Estimates, from a fitted model

For each compound: ML-estimated formation enthalpy [eV/at.]; ML-estimated Debye temperature Θ_D [kelvin]; ML-estimated bulk modulus [gigapascals]
Bi5ClS7: -0.41 188 37
Rb<sub>3</sub>HgBr<sub>5</sub>: -1.6 107 12
CNaF<sub>3</sub>: -2.2 280 18
BF<sub>14</sub>NaPb<sub>3</sub>Zr: -3.0 226 39
AsSi<sub>2</sub>: -0.12 397 55
Ga<sub>3</sub>S<sub>2</sub>: -0.65 305 45
Se<sub>4</sub>I<sub>2</sub>O<sub>15</sub>: -0.56 232 25
SmMn<sub>11</sub>O<sub>18</sub>: -2.2 529 170
Cd<sub>7</sub>Se<sub>6</sub>S: -0.73 187 54
BaTaF7: -3.8 263 43
KCdI<sub>3</sub>: -1.1 122 16
Sb4Pb9O15: -1.3 177 26
BaGa<sub>2</sub>O<sub>4</sub>: -2.6 356 80
Mn<sub>3</sub>MoPb<sub>6</sub>O<sub>14</sub>: -1.6 231 51
Nd<sub>5</sub>Ta<sub>3</sub>: 0.06 166 57
Yb<sub>3</sub>Pd<sub>2</sub>: -0.74 153 59
tetragonal K<sub>2</sub>CuPbCl<sub>6</sub> (I4/mmm, tetragonal): -1.5 171 21
cubic Rh<sub>2</sub>(CO<sub>3</sub>)<sub>3</sub> (I2<sub>1</sub>3, cubic): -1.2 426 63
Y<sub>2</sub>SO<sub>6</sub>: -3.1 463 130
ZnGe: 0.01 308 66
RbTlTe<sub>2</sub>: -0.62 124 17
Cs2Au3: -0.33 119 28
cubic InCo (Pm-3m, cubic): -0.01 305 130
MnSiNi<sub>2</sub>: -0.44 351 170
KHoCl<sub>4</sub>: -2.5 182 20
Ag<sub>7</sub>SbS<sub>6</sub>: -0.16 158 42
AgSe (C2/m): -0.10 150 40
Pd<sub>3</sub>Bi<sub>2</sub>: -0.31 169 110
SnAs2: -0.08 241 51
Na<sub>2</sub>MnF<sub>4</sub>: -3.0 414 56
In3AgCN10O28: -0.52 219 17
MoN<sub>7</sub>: 0.55 260 17